Formula  Symmetry  Case  Theory  Remark  Result
Ga₂ZrO₅  C2/c  Ga interstitial (Gaᵢ)  ML-HSE06  further charges may be stable  (+/0) level relative to the valence band maximum 4.87 eV
amorphous SiO2/HfO2 with an oxide layer of 75% La and 25% Bi  -  -  ML-r2SCAN  a learned potential made the glass; this method failed a lab check; the HfO2 is largely crystalline  ΔVth -0.710 V